Q: What does ML-r2SCAN meta-GGA give for an isolated Zr solute atom in bcc tantalum?
A: The heat of solution ΔH_sol from the pure element is 0.67 eV.

Task: estimate the ML-r2SCAN meta-GGA result for an isolated Mg solute atom in manganese (P4132, no. 213).
Answer: heat of solution ΔH_sol from the pure element 0.41 eV